Task: estimate the ML-r²SCAN result for Al3Mg2Zn (No. 194).
Answer: room-temperature resistivity 11 micro-ohm cm

Task: estimate the ML-r2SCAN+rVV10 with HSE06 band edges result for Hf(10-11) (P63/mmc)/Bi2TeO5(100) (Aem2) (remark: this method failed a lab check).
Answer: Schottky barrier Φn 1.0 eV

Task: estimate the ML model of a dielectric-dependent hybrid+SOC result for an YScO3/BiAlO3 heterostructure grown on LaAlO3(001) (remark: this method failed a lab check).
Answer: CBO (BiAlO3 − YScO3) -2.9 eV

Q: What does ML-r2SCAN+D3 give for amorphous Ga0.12Ge0.15S0.73 (remark: a learned potential made the glass)?
A: The form. energy is -0.3 eV atom⁻¹.

Q: What does ML-r2SCAN+rVV10 with HSE06 band edges give for P2/c MgWO4(110) on Fd-3m Si(100)?
A: The VBO (MgWO4 − Si) is -4.0 eV.

Task: estimate the ML-r²SCAN result for the Nb2Ta5W(001) surface (No. 55).
Answer: surface energy σ 2.6 J/m2

Task: estimate the ML-HSE06+SOC result for an AlGaSb (Al content 31.25%)/In0.75Ga0.25As0.875P0.125 heterostructure grown on ZnTe(001) (remark: this method failed a lab check).
Answer: VBO (Al0.3125Ga0.6875Sb − In0.75Ga0.25As0.875P0.125) 0.5 eV

Task: estimate the ML-r²SCAN result for CaO8P2Zr (No. 12).
Answer: effective mass of a hole (m*h) 3.2 m_e

Q: What does ML-r²SCAN give for Ca2Mn2Ni15 (No. 166)?
A: The predicted bandgap is 0.0 eV.

Task: estimate the ML-r²SCAN result for Mg and Ca on each other's sites in Mg5CaIr6 (Cmmm) (charge: 0).
Answer: formation energy of a pair of neighbouring anti-site defects -0.1 eV

Q: What does ML-r²SCAN give for Fe3Ni/a-HfO2 (remark: a learned potential made the glass; this method failed a lab check)?
A: The effective workfunction Φ_eff is 4.2 eV.

Task: estimate the ML-r2SCAN+rVV10 result for W(110) (Im-3m) deposited on HfMo2(111) (Fd-3m), coincidence cell 4 (remark: this method failed a lab check).
Answer: ideal work of separation 5.9 J/m2

Task: estimate the ML-HSE06+SOC result for an AlAsSb (Sb content 18.75%)/In0.5625Al0.4375As0.5P0.5 heterostructure grown on In0.75Al0.25As(001) (remark: this method failed a lab check).
Answer: VBO (AlAs0.8125Sb0.1875 − In0.5625Al0.4375As0.5P0.5) 0.2 eV

Task: estimate the ML-r²SCAN result for the MgO5Zn4(100) surface (No. 4).
Answer: ionization energy 6.1 eV

Task: estimate the ML-RPBE result for the B3FeW(131) surface (No. 63).
Answer: H adsorption energy (RPBE) -0.3 eV

Task: estimate the ML-r2SCAN+rVV10 with HSE06 band edges result for Mg on Al's site in AgAlTeS (I212121) (in the growth that favours it most) (remark: further charges may be stable).
Answer: formation energy ΔEf with the Fermi level at the center of the bandgap 0.7 eV

Q: What does ML-r2SCAN with hybrid band edges give for an a-Sc0.7Zn0.3O1.35/GaN gate stack (remark: a learned potential made the glass; this method failed a lab check)?
A: The CBO (Sc0.7Zn0.3O1.35 − GaN) is 1.2 eV.

Task: estimate the ML model of a dielectric-dependent hybrid+SOC result for a β-(In0.25Ga0.75)2O3/β-AlIn0.5Ga0.5O3 heterostructure grown on β-AlGaO3(−201) (remark: this method failed a lab check).
Answer: CBO (β-AlIn0.5Ga0.5O3 − β-In0.5Ga1.5O3) 0.4 eV

Task: estimate the ML-r2SCAN+rVV10 result for amorphous In0.62Ga0.21Zn0.17O1.42 (remark: a learned potential made the glass).
Answer: volumetric mass density 6.4 g cm⁻³

Task: estimate the ML-r²SCAN result for amorphous SiScOxNy (Si:Sc = 72:28, O:N = 73:27) (remark: a learned potential made the glass).
Answer: form. energy -2.5 eV atom⁻¹

Q: What does ML-r²SCAN give for Cu2PbS14SiY6 (No. 173)?
A: The clamped-ion dielectric permittivity ε(∞) is 7.4.

Q: What does ML-r²SCAN give for Se5Sr2Y2 (No. 63)?
A: The electron effective mass m* is 0.6 m_e.

Q: What does ML-r²SCAN give for the MoO4Sr(100) surface (No. 2) (from the bulk band edges)?
A: The ionization energy is 7.5 eV.

Q: What does ML-r2SCAN+rVV10 give for C25H28N2O12P2 (No. 1)?
A: The effective mass of a hole (m*h) is 15 m_e.